Machine-learning estimates, not calculations

With surrogate HSE06, we obtain for the Se–Sc complex (Se(O)–Sc(Hf)) in m-HfO2 (remark: shallow levels aren't counted) a charge-state transition level (+3/+1) referenced to the VBM of 1.48 eV.